AlGaN₂(0001̄)/Rh₂P interface | ML-r2SCAN with HSE06 band edges (remark: this method failed a lab check) | n-type barrier height 2.27 eV
orthorhombic Y₂O₃ (yttrium oxide) in Pnma, orthorhombic, oxygen-site fluorine | ML-HSE06 (remark: further charges may be stable) | (+/0) level relative to the valence band maximum 4.32 eV